Estimates for ideal, clean interfaces

surrogate r²SCAN+rVV10 run on Ti2O(01-11) (P-3m1)/SrPd5(10-10) (P6/mmm) finished: work of interfacial separation = 4.1 J/m²
surrogate r²SCAN+rVV10 run on PdSi(111) (Pnma)/Hf(0001) (P6_3/mmc) finished: work of interfacial separation = 4.1 J/m²
surrogate r²SCAN+rVV10 run on KSmS2(10-14) (R-3m)/CaH2(001) (Pnma) finished: work of interfacial separation = 0.6 J/m²
surrogate r²SCAN+rVV10 run on HfMo2(100) (Fd-3m)/ZrS3(001) (P2_1/m) (remark: this method failed a lab check: work of separation) finished: work of interfacial separation = 2.9 J/m²
surrogate r²SCAN+rVV10 run on GeTe(11-20) (R3m)/BeO(10-10) (P6_3mc) finished: work of interfacial separation = 0.4 J/m²
surrogate r²SCAN+rVV10 run on Cu2SiSe3(010) (Cc)/Na2S(110) (Fm-3m) finished: work of interfacial separation = 0.8 J/m²
surrogate r²SCAN+rVV10 run on R-3m NaYS2(0001) on Pnma YCuS2(001) finished: work of interfacial separation = 0.7 J/m²
surrogate r²SCAN+rVV10 run on Fd-3m Si(100) on I-42d ZnGeAs2(100) finished: work of interfacial separation = 1.6 J/m²
surrogate r²SCAN+rVV10 run on BaSnO3(110) (Pm-3m)/GeO2(110) (P4_2/mnm) finished: work of interfacial separation = 1 J/m²
surrogate r²SCAN+rVV10 run on Immm V3B4(001) on R-3m KTbS2(0001) (remark: this method failed a lab check: work of separation) finished: work of interfacial separation = 0.4 J/m²
surrogate r²SCAN+rVV10 run on Sm2O2Se(01-11) (P-3m1)/Si(100) (Fd-3m) finished: work of interfacial separation = 1.4 J/m²
surrogate r²SCAN+rVV10 run on Ru(0001) (P6_3/mmc)/HoRh(100) (Pm-3m) finished: work of interfacial separation = 4.4 J/m²
surrogate r²SCAN+rVV10 run on P-3m1 TiSe2(0001) on P63/mmc PdTe(0001) finished: work of interfacial separation = 0.8 J/m²
surrogate r²SCAN+rVV10 run on Pm-3m HoTl(110) on I4/m Nb5Te4(100) finished: work of interfacial separation = 1.1 J/m²
surrogate r²SCAN+rVV10 run on Ni3Sn4(001) (C2/m)/TbAs(100) (Fm-3m) finished: work of interfacial separation = 1.3 J/m²
surrogate r²SCAN+rVV10 run on P-3m1 Ag2BaS2(0001) on Pnma NdRhO3(001) finished: work of interfacial separation = 1 J/m²
surrogate r²SCAN+rVV10 run on Nb6C5(11-1) (C2/m)/Na2PtO2(011) (Immm) (remark: this method failed a lab check: work of separation) finished: work of interfacial separation = 2.4 J/m²
surrogate r²SCAN+rVV10 run on NiSb(0001) (P6_3/mmc)/V2AlC(0001) (P6_3/mmc) finished: work of interfacial separation = 4.4 J/m²
surrogate r²SCAN+rVV10 run on TiRu(110) (Pm-3m)/NiSb(10-10) (P6_3/mmc) finished: work of interfacial separation = 2.6 J/m²
surrogate r²SCAN+rVV10 run on TaMoN(001) (P4/nmm)/BaZnOS(010) (Cmcm) (remark: this method failed a lab check: work of separation) finished: work of interfacial separation = 0.8 J/m²
surrogate r²SCAN+rVV10 run on In(101) (I4/mmm)/Be(0001) (P6_3/mmc) finished: work of interfacial separation = 1.4 J/m²
surrogate r²SCAN+rVV10 run on Co2AlSi2(01-11) (P-3m1)/YSi2(101) (I4_1/amd) finished: work of interfacial separation = 2.3 J/m²
surrogate r²SCAN+rVV10 run on TmMg(100) (Pm-3m)/Ca3Ti2O7(100) (Cmc2_1) (remark: this method failed a lab check: work of separation) finished: work of interfacial separation = 2.1 J/m²
surrogate r²SCAN+rVV10 run on Yb(100) (Fm-3m)/LiO(10-10) (P6_3/mmc) (remark: this method failed a lab check: work of separation) finished: work of interfacial separation = 4.5 J/m²
surrogate r²SCAN+rVV10 run on Fm-3m Pd(110) on Pnma Ca3SiO(100) (remark: this method failed a lab check: work of separation) finished: work of interfacial separation = 2.9 J/m²
surrogate r²SCAN+rVV10 run on ThNi2(0001) (P6/mmm)/CaGa4O7(100) (C2/c) (remark: this method failed a lab check: work of separation) finished: work of interfacial separation = 2.6 J/m²
surrogate r²SCAN+rVV10 run on P6/mmm CoSn(10-10) on P63mc AlN(11-20) (remark: this method failed a lab check: work of separation) finished: work of interfacial separation = 1.8 J/m²
surrogate r²SCAN+rVV10 run on ScVO4(100) (I4_1/amd)/YPO4(100) (I4_1/amd) finished: work of interfacial separation = 1.7 J/m²
surrogate r²SCAN+rVV10 run on Fm-3m Mg2Si(110) on I4/mcm KN3(100) finished: work of interfacial separation = 0.7 J/m²
surrogate r²SCAN+rVV10 run on VNi3(101) (I4/mmm)/BeO(11-20) (P6_3mc) (remark: this method failed a lab check: work of separation) finished: work of interfacial separation = 1.8 J/m²
surrogate r²SCAN+rVV10 run on RuO2(100) (P4_2/mnm)/TiO2(100) (P4_2/mnm) (remark: this method failed a lab check: work of separation) finished: work of interfacial separation = 2.7 J/m²
surrogate r²SCAN+rVV10 run on P6/mmm YCu5(11-21) on I4/mcm Ta2Ni(110) finished: work of interfacial separation = 3.9 J/m²